Predictions of a model fitted to DFT for known or invented materials (not calculations).

AlC3N5 in Pnma by ML-r²SCAN+rVV10 => cohesive energy 5.85 eV/atom
CuTi5 in P4/mmm by ML-r2SCAN meta-GGA => permittivity at 633 nm (ε2) 18.9
TaTiNdO6 in P-31c by ML-HSE06 hybrid DFT (remark: 4f levels left out) => estimated least direct gap with spin-orbit coupling 5.12 eV
Al10U2Sc3 in I4/mmm by ML-r2SCAN meta-GGA => width of hyperbolic range 0.000 eV
Ba2OSe in P4/nmm, interstitial Ba, in the growth that favours it most by ML-r²SCAN+rVV10 with HSE06 band edges (remark: further charges may be stable) => formation energy with Fermi level at valence band top (charge +2) -2.03 eV
BaAu2S4O16 in C2/m by ML-HSE06 hybrid DFT => refractive index 1.68
Ba2InAlO5 in Imma, (101) surface, from the bulk band edges by ML-HSE06 hybrid DFT => electron affinity 0.94 eV
Fe5Hf5Gd4Nd6O30 in P2_1/c by ML-r²SCAN+U => hole density of states mass 9.5 m_e
La6AgGe2Te11Pd2 in P6/mmm by ML-r²SCAN+rVV10 => mean sound speed 2.05 km/s
SbAs3Se6 in P-1 by ML-r²SCAN+rVV10 => density 4.91 g/cm³
GdAl3(BO3)4 in C2 by ML-r2SCAN meta-GGA => electronic polarisability 18.1 Å³ per formula unit
Sr2Ca4Sc3Sb2RuO18 in P-1 by ML-r2SCAN meta-GGA => electron polaron mass 3.81 m_e